Estimates, from a fitted model

For each compound: ML-estimated fundamental band gap [electron-volts]; ML-estimated volume per atom [Å³]; ML-estimated melting point [K]; ML-estimated shear modulus [GPa]; ML-estimated room-temperature thermal conductivity [W/(m K)]
Cs0.75CdTl0.25Cl3: 4.35 30 726 10.4 0.445
P1 Pd3 Rb2 Se6: 1.49 27 903 9.6 1.00
CsBa1.7Cu0.3Nb3O10: 2.79 15.1 1657 48.2 1.38
Li1 S11 Sb1 Se3 W6: 0.93 20 1375 28.4 2.70
Eu1 Li1 S3 Te1: 1.37 23 1005 17.7 1.24
Nd10 O1 S14 (I4_1/acd, tetragonal): 2.64 23 1911 36.5 1.38
Lu1 O3 Tm1: 5.94 13.5 2579 80 3.63
CsSn0.39Pb0.61I3: 1.37 47 788 7.3 0.274
Au0.2Cu0.8SiH2O4: 3.49 10.1 984 31.1 3.40
Na2 O6 S1 Ti1: 3.50 12.4 1111 36.2 2.25
Br12 Cd1 Nb2: 2.17 31 583 7.5 0.62
CdP: 1.00 21 1019 30.4 2.34
Mn0.06Co2.94B50C8: 2.09 7.5 2178 177 28.6
Sm9Eu4W3Cl9O24: 2.62 15.6 1772 48.2 2.47
Cd0.96Co0.04S2: 2.25 21 1051 23.9 1.86
Gd6 Mg3 Mo4 S6 Se14: 0.90 22 1508 32.6 1.27